Machine-learning estimates, not calculations

Q: What does estimated r²SCAN+rVV10 give for I4/mcm Fe2B(101) on R-3m RbDyS2(10-11) (remark: this method failed a lab check: work of separation)?
A: The work of separation is 1.09 J/m².

Q: What does estimated r²SCAN+rVV10 give for a tetragonal TiAl (110)/body-centered cubic V (110) stack?
A: The work of separation is 3.99 J/m².

Q: What does estimated r²SCAN+rVV10 give for Fm-3m Na2Te(111) on R-3 BaSnF6(11-20)?
A: The work of separation is 0.42 J/m².

Q: What does estimated r²SCAN+rVV10 give for P63/mmc AuSn(10-10) on P42/n Zr3Si(100)?
A: The work of separation is 2.87 J/m².